The numbers that follow are not calculations or measurements: all are machine-learned estimates of what the specified method would give. Some random noise has been added.

The relaxed work of separation (impurity left on the energetically preferred surface) obtained with ML-r2SCAN+rVV10 for the interface between In(101) and HfSiO4(101) (zircon structure) containing F at an areal density of 4.0 nm^-2 (remark: this method failed a lab check: a work of adhesion's change between two substrates) is 1.5 J/m².
In the ML-r2SCAN description of Zn on a host lattice site in the interfacial region of BaGe6/Si(110) (remark: an idealized interface), the segregation energy (energy change on moving the dopant from inside the semiconductor to its most stable interface site) is about -1.2 eV.
If ML-r2SCAN is used for C occupying one Si site at the boundary between SiGe(001) and a film of VPt3 (remark: an idealized interface), the resulting solute segregation energy (energy with the dopant at its preferred interface site less that with it in the semiconductor) is -0.23 eV.
For In(101)/TiSi-ended Ti5Si3(10-11) (Mn5Si3 structure) with 5.7 B atoms per square nanometre between film and substrate (remark: not checked against measurements), the impurity-modified work of separation at the ML-r2SCAN level of theory is 1.4 J/m2.
For the Nb interstitial directly beside Hf on a host lattice site in Ge (Fd-3m), the defect binding energy (pair and separate parts all uncharged, positive means bound) expected from ML-HSE06 is about 1.3 eV.
For NiAl(110) on Si-ended 312 MAX-type Ti3SiC2(0001) with an amount of H equivalent to 0.12 ML where the two meet (remark: this method has passed no lab check, and failed one on pairs that react), the ML-r2SCAN+rVV10 relaxed interfacial work of separation is 2.66 J/m².
The pairing energy (isolated neutral defects minus neutral pair, positive if bound) for interstitial C adjacent to Ta at an interstitial site in Ge (Fd-3m), according to ML-HSE06, is about 2.4 eV.
Applied to the first-neighbour pair formed by the Li_i defect and Cu at a site normally held by Zn in zinc-blende ZnSe, ML-HSE06 gives the neutral complex binding energy as about 2.79 eV.
Entry for the defect in silicon made by adding interstitial Nb to a single B4V defect: ML-HSE06 sequential binding energy (energy with which the preformed neutral cluster holds one further neutral interstitial) = about 4.29 eV.
In the ML-r2SCAN description of the Zn_i defect at the boundary between Si(001) and a film of amorphous B0.9Hf0.1O1.55 (remark: an idealized interface; a learned potential made the glass), the segregation energy (dopant energy at the best interface site minus that inside the semiconductor) is -0.9 eV.
Our ML-HSE06 estimate of the interstitial trapping energy for the defect in Ge made by adding B at an interstitial site to the vacancy-dopant cluster Zn2V (remark: all defects neutral) is about 4.6 eV.
Within the ML-HSE06 approximation, the attachment energy (one extra neutral interstitial joining a neutral cluster, positive if bound) for the defect in Si (Fd-3m) made by adding a single C interstitial to a vacancy with two Be on neighbouring lattice sites takes the value about 4.6 eV.
Density functional theory with ML-r2SCAN+rVV10 puts the film-substrate work of separation (including relaxation, with the impurity remaining on the surface where it is more stable) for Ba(110) on Zr-ended ZrB2(0001) (aluminium diboride structure) with an amount of F equivalent to 1.67 ML trapped beneath the film (remark: this method has passed no lab check, and failed one on pairs that react) at 1.12 J/m².
When a single Zr interstitial at the junction of Mo3Ge and Si(110) (remark: an idealized interface) is treated with ML-r2SCAN, the segregation energy (dopant energy at the best interface site minus that inside the semiconductor) is -2.8 eV.
According to ML-r2SCAN, the bulk-to-interface transfer energy (dopant energy at the best interface site minus that in the semiconductor) for substitutional Be on the Si site at the boundary between Si(110) and a film of YZn (remark: an idealized interface) equals -2.3 eV.
Method: ML-HSE06; property: attachment energy (one extra neutral interstitial joining a neutral cluster, positive if bound); structure: germanium containing interstitial N attached to a dopant-vacancy complex of composition Zn4V; value: about 3.4 eV.
Question: For the B-on-Si substitution at the junction of Ta2AlC and Si(001) (remark: an idealized interface), what is the interfacial segregation energy (energy at the preferred interface site, taking the semiconductor interior as zero) in ML-r2SCAN? Answer: -0.84 eV.
Note that the ML-HSE06 attachment energy (one extra neutral interstitial joining a neutral cluster, positive if bound) for the defect in silicon made by adding a single H interstitial to a vacancy decorated with four In on adjacent substitutional sites is 1.23 eV.
